Estimates for ideal, clean interfaces

ML-estimated r2SCAN+rVV10 run on Ti5Si4 (101)/Y2Ge2O7 (001) (remark: this method failed a lab check: work of separation) finished: ideal work of separation (W_sep) = 1.47 J/m²
ML-estimated r2SCAN+rVV10 run on Fd-3m LaRh2(100) on P63/mcm Hf5Ge3(10-10) finished: ideal work of separation (W_sep) = 3.76 J/m²
ML-estimated r2SCAN+rVV10 run on Mg (10-10)/SrO (100) (remark: this method failed a lab check: work of separation) finished: ideal work of separation (W_sep) = 0.64 J/m²
ML-estimated r2SCAN+rVV10 run on I41/amd ZrSiO4(100) on P63/mmc ScAl3C3(0001) finished: ideal work of separation (W_sep) = 1.79 J/m²
ML-estimated r2SCAN+rVV10 run on Pt(001) on Ca-ended CaSnO3(010) (orthorhombic perovskite structure) (remark: this method failed a lab check: a work of adhesion's change between two substrates) finished: separation work = 1.57 J/m²
ML-estimated r2SCAN+rVV10 run on Ce(001) on VSi-ended V3Si(001) (A15 structure) (remark: this method has passed no lab check, and failed one on pairs that react) finished: separation work = 3.07 J/m²
ML-estimated r2SCAN+rVV10 run on Ca-ended CaTiO3 (010) (orthorhombic perovskite structure) covered by Os (0001) (remark: this method failed a lab check: a work of adhesion's change between two substrates) finished: separation work = 0.95 J/m²
ML-estimated r2SCAN+rVV10 run on hexagonal MoS2 (0001)/Mg2PN3 (100) finished: ideal work of separation (W_sep) = 0.46 J/m²
ML-estimated r2SCAN+rVV10 run on TbMg (100)/MgCu2 (100) finished: ideal work of separation (W_sep) = 2.47 J/m²
ML-estimated r2SCAN+rVV10 run on P63/mmc Zn(0001) on I41/a SrMoO4(001) (remark: this method failed a lab check: work of separation) finished: ideal work of separation (W_sep) = 0.45 J/m²
ML-estimated r2SCAN+rVV10 run on NiAl (110)/WN (10-12) finished: ideal work of separation (W_sep) = 3.49 J/m²
ML-estimated r2SCAN+rVV10 run on SrPd2 (100)/CuAl (001) finished: ideal work of separation (W_sep) = 3.08 J/m²
ML-estimated r2SCAN+rVV10 run on P63/mmc Ti2AlC(0001) on Pm-3m LuMg(100) finished: ideal work of separation (W_sep) = 2.85 J/m²
ML-estimated r2SCAN+rVV10 run on Fm-3m Ni(111) on P63/mmc Zr(0001) finished: ideal work of separation (W_sep) = 4.78 J/m²
ML-estimated r2SCAN+rVV10 run on Cr(110) on Bi2O3(010) (bismite structure) (remark: this method failed a lab check: a work of adhesion's change between two substrates) finished: separation work = 1.65 J/m²
ML-estimated r2SCAN+rVV10 run on Nb3Pt (110)/KCl (110) (remark: this method failed a lab check: work of separation) finished: ideal work of separation (W_sep) = 0.75 J/m²